Learned estimates of DFT results for real and hypothetical materials (not first-principles results):

- AuAl electrode on ZrO2: ML-r2SCAN (remark: a learned potential made the glass; this method failed a lab check) EWF 3.8 eV
- Nb5Rh4Si4 in I4/m, neutral Si vacancy, Si-rich: ML-r2SCAN energy of formation 3.8 eV
- amorphous Ge10Sb8Ga9Te73: an ML model of a learned potential density 5.6 g/cm3
- Ag2SiTe4Zn in I-4, No. 82: ML-r2SCAN r2SCAN high-frequency relative permittivity 9
- amorphous Sc62Si38 oxynitride with 40% N: ML-r2SCAN (remark: a learned potential made the glass) ΔE_f -2.6 eV/atom
- amorphous As10Ge4Te86: an ML model of a learned potential density 5.7 g/cm3
- TiIr in Cmcm, Ir and Ti on each other's sites, charge: 0: ML-r2SCAN defect formation energy E_form of a closely spaced antisite pair 3.0 eV
- amorphous 54HfO2-41SiO2-5TiO2 (mol%): ML-r²SCAN with HSE06's shift (remark: a learned potential made the glass; this method failed a lab check) estimated E_Tauc 4.8 eV
- Co75Ta17Hf8 metallic glass: ML-r2SCAN (remark: a learned potential made the glass) energy of formation 0.0 eV/atom
- Ti6CoIn2 in P-62m, (10-11) surface: ML-r2SCAN C adsorption energy (r2SCAN) 0.5 eV
- Ni88B9Cr3 metallic glass: ML-r2SCAN (remark: a learned potential made the glass) energy of formation 0.1 eV/atom
- In0.25Ga0.75As/CdS0.25Se0.625Te0.125 on InP(001): ML-HSE06 + SOC (remark: this method failed a lab check) valence band step from the second layer to the first layer 0.7 eV